Formula, Theory, Unrelaxed separation energy per unit area [J m⁻²]
single-layer Sb2Te3 on an IrTe2 electrode, ML-r²SCAN+rVV10, 0.3
single-layer BiOI on a NbSe2 electrode, ML-r²SCAN+rVV10, 0.2
single-layer ZrS2 on an IrTe2 electrode, ML-r²SCAN+rVV10, 0.3
single-layer MoSSe (Se side down) on a Ti3C2Cl2 electrode, ML-r²SCAN+rVV10, 0.3
single-layer BiOBr on a Pd(100) electrode, ML-r²SCAN+rVV10, 0.8
single-layer BiOBr on a VSe2 electrode, ML-r²SCAN+rVV10, 0.2
single-layer ZrSe3 on a Td-MoTe2 electrode, ML-r²SCAN+rVV10, 0.3
single-layer WS2 on a Nb(110) electrode, ML-r²SCAN+rVV10, 1.8
single-layer WSi2N4 on a TiTe2 electrode, ML-r²SCAN+rVV10, 0.3
single-layer BiOCl on a Zr(0001) electrode, ML-r²SCAN+rVV10, 4.9
single-layer GaS on a PdBi2 electrode, ML-r²SCAN+rVV10, 0.3
monolayer Sb2Te3 on Ag(100), ML-r²SCAN+rVV10, 0.9
single-layer WSSe (S side down) on a Cu3Au(111) electrode, ML-r²SCAN+rVV10, 0.7
single-layer phosphorene on a RhTe2 electrode, ML-r²SCAN+rVV10, 0.3
single-layer BiOCl on a HfN(100) electrode, ML-r²SCAN+rVV10, 1.2
single-layer ZrSe3 on a PdTe2 electrode, ML-r²SCAN+rVV10, 0.3
single-layer ZrSe3 on an Al(100) electrode, ML-r²SCAN+rVV10, 1.0
monolayer SnS on Ru(11-20), ML-r²SCAN+rVV10, 4.3
monolayer α-In2Se3 (tetrahedral In down) on Sn(100), ML-r²SCAN+rVV10, 0.3
monolayer ZrS3 on Ir(100), ML-r²SCAN+rVV10, 3.2
monolayer TiS3 on Al(111), ML-r²SCAN+rVV10, 1.4
single-layer PtSe2 on an Y(10-10) electrode, ML-r²SCAN+rVV10, 4.3
single-layer BiOI on a TaN(110) electrode, ML-r²SCAN+rVV10, 1.2
monolayer MoSe2 on Pb(111), ML-r²SCAN+rVV10, 0.4
monolayer SnSe on Pt(100), ML-r²SCAN+rVV10, 2.7
single-layer PtS2 on a Ru(10-10) electrode, ML-r²SCAN+rVV10, 3.4
monolayer InSe on NbC(100), ML-r²SCAN+rVV10, 0.5
monolayer WSe2 on Ti(0001), ML-r²SCAN+rVV10, 1.6
single-layer WSSe (Se side down) on an Ag(111) electrode, ML-r²SCAN+rVV10, 0.6
monolayer ZrSe2 on RuO2(110), ML-r²SCAN+rVV10, 0.3
single-layer GaS on a Re(0001) electrode, ML-r²SCAN+rVV10, 1.1
single-layer MoSe2 on a NbS2 electrode, ML-r²SCAN+rVV10, 0.4